# Learned estimates of DFT results for possibly hypothetical materials (not first-principles results)

* GaMgYO3 in P2_1/m, No. 11: ML-r2SCAN magnetic moment 0.000 μB per atom
* AlGeSe3 in R-3: ML-r2SCAN+rVV10 magnetic moment 0.000 μB per atom
* RbCsSi4O9 in P6_3, No. 173: ML-r2SCAN magnetic moment 0.000 μB per atom
* Cs2RbYbCl6 in Fm-3m: ML-r2SCAN+rVV10 magnetic moment 0.053 μB per atom
* Al2Sr3 in R-3, No. 148: ML-r2SCAN magnetic moment 0.011 μB per atom
* Ni2Sb3 in R-3m, No. 166: ML-optB86b-vdW magnetic moment 0.000 μB per atom
* Mg38Y18Cs in Fmm2, No. 42: ML-r2SCAN magnetic moment 0.002 μB per atom
* Ba4Mg32ZnCu in R-3m: ML-r2SCAN magnetic moment 0.001 μB per atom
* ZrY7N7 in P-4m2, No. 115: ML-PBEsol magnetic moment 0.000 μB per atom
* Bi2Y5Te2 in Cmce, No. 64: ML-r2SCAN+rVV10 magnetic moment 0.181 μB per atom
* YB9Sb in R-3m, No. 166: ML-HSE06 magnetic moment 0.000 μB per atom
* Si4Cd4C3F12 in R3m, No. 160: ML-r2SCAN+rVV10 magnetic moment 0.000 μB per atom
* Mg11CdN2O20H14F8 in P1, No. 1: ML-r2SCAN+rVV10 magnetic moment 0.000 μB per atom
* Mn3CaLi2O8 in Cmmm, No. 65: ML-PBEsol magnetic moment 0.001 μB per atom
* La2C in R-3m, No. 166: ML-r2SCAN+rVV10 magnetic moment 0.010 μB per atom
* La6CSe5 in C2/m, No. 12: ML-r2SCAN+rVV10 magnetic moment 0.000 μB per atom
* Cu4ZrSc3 in R-3m, No. 166: ML-r2SCAN magnetic moment 0.002 μB per atom
* Zn3Cd2O5 in P4/mmm, No. 123: ML-r2SCAN magnetic moment 0.000 μB per atom
* Zr2MnTl2Se6 in C2/m, No. 12: ML-r2SCAN+rVV10 magnetic moment 0.000 μB per atom
* Mo4WEr in Pbam, No. 55: ML-r2SCAN (remark: 4f moments left out) magnetic moment 0.000 μB per atom
* AgCdZnBTe4 in P-1, No. 2: ML-r2SCAN+rVV10 magnetic moment 0.000 μB per atom
* Zn6Hg in Fm-3m, No. 225: ML-r2SCAN magnetic moment 0.000 μB per atom
* OsSn2P in R-3m, No. 166: ML-r2SCAN magnetic moment 0.000 μB per atom
* In2Zr3La3Ca2 in P-4m2, No. 115: ML-r2SCAN magnetic moment 0.001 μB per atom
* RhTb2Si3 in P6_3/mmc, No. 194: ML-r2SCAN (remark: 4f moments left out) magnetic moment 0.000 μB per atom
* PtNi2La6Ca2 in P2_1, No. 4: ML-r2SCAN magnetic moment 0.026 μB per atom
* Y4Ir7Sn6 in R-3m: ML-LDA magnetic moment 0.000 μB per atom
* ReTa10CrSr8Tl4O40 in P4/m, No. 83: ML-r2SCANh magnetic moment 0.001 μB per atom
* Th3P4-type Pa3As4: ML-r2SCAN magnetic moment 0.282 μB per atom
* Ca12In5Pd21W2 in I4/mmm: ML-LDA magnetic moment 0.000 μB per atom
* ZnRh6 in C2/m, No. 12: ML-r2SCAN magnetic moment 0.001 μB per atom
* Ru7V6 in R-3m, No. 166: ML-r2SCAN magnetic moment 0.002 μB per atom